ML-HSE06+SOC gives In0.5625Ga0.4375Sb/Al0.375Ga0.625As0.0625Sb0.9375 on GaSb(001) (remark: this method failed a lab check) a valence band offset of In0.5625Ga0.4375Sb with respect to Al0.375Ga0.625As0.0625Sb0.9375 of 0.4 eV.

ML-HSE06+SOC gives an In0.25Al0.125Ga0.625As/Al0.25Ga0.75As heterostructure on GaAs(001) (remark: this method failed a lab check) a valence band offset of In0.25Al0.125Ga0.625As with respect to Al0.25Ga0.75As of 0.2 eV.

ML-HSE06+SOC gives an AlSb/GaAs heterostructure on GaSb(001) (remark: this method failed a lab check) a valence band offset of AlSb with respect to GaAs of -0.2 eV.

ML-HSE06+SOC predicts that In0.3125Ga0.6875As0.5P0.5/Al0.8125Ga0.1875Sb on In0.9375Ga0.0625As(001) (remark: this method failed a lab check) has a valence band offset of In0.3125Ga0.6875As0.5P0.5 with respect to Al0.8125Ga0.1875Sb of -0.2 eV.

ML-HSE06+SOC gives InAs0.75P0.25/Zn0.9375Cd0.0625Se on GaAs(001) (remark: this method failed a lab check) a valence band offset of InAs0.75P0.25 with respect to Zn0.9375Cd0.0625Se of 1.1 eV.

ML-HSE06+SOC predicts that an In0.25Al0.4375Ga0.3125N/Al0.5Ga0.5N heterostructure on ZnO(0001) (remark: this method failed a lab check) has a valence band offset of In0.25Al0.4375Ga0.3125N with respect to Al0.5Ga0.5N of 0.2 eV.

ML-HSE06+SOC gives a GaSb/Al0.5625Ga0.4375As0.4375Sb0.5625 heterostructure on GaSb(001) (remark: this method failed a lab check) a valence band offset of GaSb with respect to Al0.5625Ga0.4375As0.4375Sb0.5625 of 0.4 eV.

ML-HSE06+SOC predicts that a GaAs0.125P0.875/GaP0.6875Sb0.3125 heterostructure on GaAs(110) (remark: this method failed a lab check) has a valence band offset of GaAs0.125P0.875 with respect to GaP0.6875Sb0.3125 of -0.4 eV.

ML-HSE06+SOC predicts that CdS0.6875Te0.3125/AlAs0.375Sb0.625 on GaAs(001) (remark: this method failed a lab check) has a valence band offset of CdS0.6875Te0.3125 with respect to AlAs0.375Sb0.625 of -0.8 eV.

ML-HSE06+SOC predicts that an In0.5Al0.4375Ga0.0625P/AlAs0.375P0.625 heterostructure on In0.125Al0.875As(001) (remark: this method failed a lab check) has a valence band offset of In0.5Al0.4375Ga0.0625P with respect to AlAs0.375P0.625 of 0.0 eV.

ML-HSE06+SOC gives an In0.125Ga0.875As0.8125P0.1875/In0.25Al0.75P heterostructure on In0.125Ga0.875As(001) (remark: this method failed a lab check) a valence band offset of In0.125Ga0.875As0.8125P0.1875 with respect to In0.25Al0.75P of 0.7 eV.

ML-HSE06+SOC predicts that a Zn0.6875Mg0.3125S0.1875Se0.8125/AlAs0.6875P0.3125 heterostructure on InP(110) (remark: this method failed a lab check) has a valence band offset of Zn0.6875Mg0.3125S0.1875Se0.8125 with respect to AlAs0.6875P0.3125 of -0.8 eV.

ML-HSE06+SOC predicts that an In0.25Ga0.75As/Al0.625Ga0.375As0.4375P0.5625 heterostructure on GaAs(110) (remark: this method failed a lab check) has a valence band offset of In0.25Ga0.75As with respect to Al0.625Ga0.375As0.4375P0.5625 of 0.7 eV.

ML-HSE06+SOC predicts that a GaAs0.6875P0.3125/Al0.6875Ga0.3125As0.6875Sb0.3125 heterostructure on GaAs(001) (remark: this method failed a lab check) has a valence band offset of GaAs0.6875P0.3125 with respect to Al0.6875Ga0.3125As0.6875Sb0.3125 of -0.3 eV.

ML-HSE06+SOC predicts that an AlAs0.125Sb0.875/CdSe0.6875Te0.3125 heterostructure on InP(001) (remark: this method failed a lab check) has a valence band offset of AlAs0.125Sb0.875 with respect to CdSe0.6875Te0.3125 of 0.7 eV.

ML-HSE06+SOC predicts that In0.9375Ga0.0625As/AlAs0.375Sb0.625 on InSb(110) (remark: this method failed a lab check) has a valence band offset of In0.9375Ga0.0625As with respect to AlAs0.375Sb0.625 of 0.0 eV.

ML-HSE06+SOC predicts that a Si0.28125Ge0.71875/Si0.71875Ge0.15625Sn0.125 heterostructure on Si0.75Ge0.25(001) (remark: this method failed a lab check) has a valence band offset of Si0.28125Ge0.71875 with respect to Si0.71875Ge0.15625Sn0.125 of 0.1 eV.

ML-HSE06+SOC gives a CdS0.125Se0.875/In0.625Al0.25Ga0.125As0.5625Sb0.4375 heterostructure on GaSb(001) (remark: this method failed a lab check) a valence band offset of CdS0.125Se0.875 with respect to In0.625Al0.25Ga0.125As0.5625Sb0.4375 of -1.1 eV.

ML-HSE06+SOC gives an InAs0.9375Sb0.0625/Hg0.25Zn0.75Te heterostructure on InAs(110) (remark: this method failed a lab check) a valence band offset of InAs0.9375Sb0.0625 with respect to Hg0.25Zn0.75Te of -0.1 eV.

ML-HSE06+SOC predicts that an In0.875Ga0.125As/In0.75Al0.25As0.75Sb0.25 heterostructure on InP(001) (remark: this method failed a lab check) has a valence band offset of In0.875Ga0.125As with respect to In0.75Al0.25As0.75Sb0.25 of -0.2 eV.

ML-HSE06+SOC predicts that an In0.5Al0.5As0.75Sb0.25/In0.5Ga0.5As0.4375Sb0.5625 heterostructure on InAs(001) (remark: this method failed a lab check) has a valence band offset of In0.5Al0.5As0.75Sb0.25 with respect to In0.5Ga0.5As0.4375Sb0.5625 of -0.4 eV.

ML-HSE06+SOC gives an AlAs/In0.5625Al0.4375P heterostructure on In0.125Al0.875As(001) (remark: this method failed a lab check) a valence band offset of AlAs with respect to In0.5625Al0.4375P of 0.2 eV.

ML-HSE06+SOC predicts that an In0.5Ga0.5As/AlAs heterostructure on GaAs(001) (remark: this method failed a lab check) has a valence band offset of In0.5Ga0.5As with respect to AlAs of 0.8 eV.

ML-HSE06+SOC predicts that an Al0.875Ga0.125N/In0.25Ga0.75N heterostructure on AlN(0001) (remark: this method failed a lab check) has a valence band offset of Al0.875Ga0.125N with respect to In0.25Ga0.75N of -1.1 eV.

ML-HSE06+SOC predicts that Hg0.5Cd0.5Se/ZnTe on InP(001) (remark: this method failed a lab check) has a valence band offset of Hg0.5Cd0.5Se with respect to ZnTe of -0.5 eV.

ML-HSE06+SOC predicts that an AlSb/In0.3125Al0.6875As heterostructure on GaSb(001) (remark: this method failed a lab check) has a valence band offset of AlSb with respect to In0.3125Al0.6875As of 0.3 eV.

ML-HSE06+SOC gives ZnS0.625Te0.375/Si0.90625Sn0.09375 on GaAs(001) (remark: this method failed a lab check) a valence band offset of ZnS0.625Te0.375 with respect to Si0.90625Sn0.09375 of -0.5 eV.

ML-HSE06+SOC predicts that an In0.125Al0.875As0.5P0.5/GaAs heterostructure on GaAs(110) (remark: this method failed a lab check) has a valence band offset of In0.125Al0.875As0.5P0.5 with respect to GaAs of -0.7 eV.

ML-HSE06+SOC predicts that an In0.1875Ga0.8125As0.75P0.25/GaAs heterostructure on AlP0.5Sb0.5(001) (remark: this method failed a lab check) has a valence band offset of In0.1875Ga0.8125As0.75P0.25 with respect to GaAs of -0.1 eV.

ML-HSE06+SOC gives a Hg0.375Cd0.125Mg0.5Te/Zn0.3125Cd0.6875Te heterostructure on CdTe(001) (remark: this method failed a lab check) a valence band offset of Hg0.375Cd0.125Mg0.5Te with respect to Zn0.3125Cd0.6875Te of -0.2 eV.

ML-HSE06+SOC predicts that a Cd0.625Mg0.375S0.5625Te0.4375/InAs heterostructure on InAs(110) (remark: this method failed a lab check) has a valence band offset of Cd0.625Mg0.375S0.5625Te0.4375 with respect to InAs of -0.7 eV.

ML-HSE06+SOC gives Cd0.4375Mg0.5625S0.875Te0.125/GaAs0.0625Sb0.9375 on GaSb(001) (remark: this method failed a lab check) a valence band offset of Cd0.4375Mg0.5625S0.875Te0.125 with respect to GaAs0.0625Sb0.9375 of -1.8 eV.